Values estimated by a neural network

When AuNiTb (space group No. 216) is calculated with ML-DFT-r2SCAN (remark: 4f levels left out), the estimated energy gap is 0.00 eV. We ran ML-DFT-r2SCAN on Li4Eu2Zn2GeS8 (space group Cm) and found that its estimated energy gap is 0.41 eV. We ran ML-r2SCAN+rVV10 on GeAcN2Cl (space group No. 63) and found that its estimated energy gap is 2.58 eV. When Zn2KTe2 (space group No. 14) is calculated with ML-DFT-r2SCAN, the estimated energy gap is 1.95 eV. We ran ML-r2SCAN+rVV10 on Bi2MgAg2F2 (space group No. 129) and found that its estimated energy gap is 0.00 eV. We ran ML-DFT-r2SCAN on PaS2O8Br (space group No. 164) and found that its estimated energy gap is 1.34 eV. We ran ML-DFT-r2SCAN on Ru2Zr2Li2Sr3O12 (space group No. 111) and found that its estimated energy gap is 0.00 eV. We ran ML-DFT-r2SCAN on Re6Ni14IrPd2W (space group P-1) and found that its estimated energy gap is 0.00 eV. We ran ML-DFT-r2SCAN on Pd2NdNa (space group No. 63) (remark: 4f levels left out) and found that its estimated energy gap is 0.00 eV. We ran ML-DFT-r2SCAN on Al3Pt2Ce5 (space group No. 63) and found that its estimated energy gap is 0.00 eV. We ran ML-DFT-r2SCAN on Ga2Ca6N (space group No. 225) and found that its estimated energy gap is 0.00 eV. We ran ML-DFT-r2SCAN on La2TaSi9 (space group No. 166) and found that its estimated energy gap is 0.00 eV.